Within ML-r2SCAN+U, SrNi(SeO4)2 (R-3) is found to have a shear modulus of 35.7 GPa.